Output of a DFT surrogate for real and hypothetical materials (not calculations).

When SnY$_2$ (Fd$\bar{3}$m) is calculated with ML-HSE06, the estimated band gap with SOC is 0.00 eV.